Machine-learning estimates for possibly hypothetical materials (not first-principles results)

Within ML-r2SCAN with HSE06 band edges, S on N's site in InGa3N4 (space group P-43m) (remark: further charges may be stable) is found to have an E(+1/0) - E_VBM of 2.13 eV. the CuTi4Zr4C4 (010) surface (space group #38) was studied in ML-r²SCAN, where its surface energy σ equals 2.04 J m⁻². V3B2/H-terminated diamond(001) was studied in ML-r²SCAN, where its γ_int equals 3.56 J m⁻². Within ML-r²SCAN, the La2Si2N4S (101) surface (space group #4) is found to have a surface energy σ of 1.15 J m⁻².